Task: estimate the ML-r2SCAN+rVV10 result for melt-quenched amorphous Si0.32Te0.43Se0.18S0.07 (remark: a learned potential made the glass).
Answer: density (d) 3.89 g/cm^3